Learned estimates of DFT results.

Ag3Mg5O11PdRu (space group C2/m, no. 12) by ML-r2SCAN → estimated fundamental gap including spin–orbit effects 0.50 eV
NiVZn (space group Amm2, no. 38) by ML-r2SCAN → maximum atomic magnetic moment μ_max 0.88 Bohr magnetons
Nd2O2Te(102) on an As2S3(010) substrate by ML-r2SCAN+rVV10 with HSE06 band edges (remark: 4f levels left out) → ΔE_c (film relative to the substrate) 1.07 eV
HfMgO8V2 (space group I-4m2, no. 119) by ML-r2SCAN → optical index n 2.10